Crystal; Space group; System; Method; Remark; Result
Hf; P6/mmm; dilute As solute; ML-DFT-r2SCAN; -; enthalpy of dissolution of the solute from its elemental form -0.78 eV
a-SiO2/a-HfO2 (oxide layer: 75% Nb + 25% P); -; -; ML-DFT-r2SCAN; "a learned potential made the glass; this method failed a lab check; the HfO2 is largely crystalline"; Vth change -0.325 V
a-Ta0.63W0.37O2.685; -; -; ML-r2SCAN+rVV10; a learned potential made the glass; dens. 6.52 g cm⁻³
Y13Mg2AlSbN19; P-1; S on the N site; ML-r2SCAN with HSE06 band edges; further charges may be stable; (1+/0) thermodynamic transition level above the valence band edge 1.48 eV
Hf3MnRh2; Imm2; -; ML-DFT-r2SCAN; -; formation energy -0.62 eV per atom
Sr23Ca8RhO32; P4/mmm; -; ML-DFT-r2SCAN; -; estimated bandgap energy 1.02 eV
zinc monoantimonide (ZnSb); I4mm; -; ML-r2SCAN+rVV10; -; bulk modulus B0 56 GPa
face-centered cubic Al(110)/trigonal BeF2(10-10) contact; -; -; ML-r2SCAN+rVV10 with HSE06 band edges; this method failed a lab check; n-type SBH 3.14 eV
KSiAgTe3; Cc; (010) surface plane; ML-r2SCAN+rVV10; -; surface energy per unit area 0.32 J m-2
AlSb0.5As0.5/In0.375Al0.125Ga0.5As heterostructure on a (001) In0.5625Al0.4375P substrate; -; -; ML-HSE06 with spin–orbit coupling; this method failed a lab check; band offset CBM(In0.375Al0.125Ga0.5As) − CBM(AlAs0.5Sb0.5) -0.35 eV
Pb3BiAuSeS4; Cm; temperature: 300; ML-DFT-r2SCAN; -; isotopically pure average lattice thermal conductivity at 300 K (r2SCAN, BTE) 0.66 W m⁻¹ K⁻¹
BaMgBeZnGe4As8; P-3; Ge vacancy; ML-DFT-HSE06; further charges may be stable; (1+/0) thermodynamic transition level above the valence band edge 0.14 eV